Rough figures, taken from calculations and perturbed at random.

Entry for the complex formed by a C dopant on an O site and a C dopant on an O site in alpha-quartz SiO2 (P3_221): approximate hybrid DFT (HSE06) complex binding energy (neutral pair from neutral constituents, positive means attraction) = 4.78 eV.
The segregation energy from bulk Si that approximate DFT (r2SCAN) assigns to interstitial Br at the Ge/Si(110) interface (1.59×10¹⁴ cm⁻²) (remark: another sort of site lies lower) is -0.17 eV.
What does approximate hybrid DFT (HSE06) give for the migration barrier height along [0 0 1] of S migration by the interstitial mechanism in SnO2 (P42/mnm, rutile, charge +2)? about 1.40 eV.
The approximate hybrid DFT (HSE06) data give the band offset shift (In0.5Ga0.5As − InP) for the Fe-on-Ga or Fe-on-In substitutional defect at the interface of In0.5Ga0.5As on (001) InP (1.43×10¹⁴ cm⁻²) as about 0.01 eV.
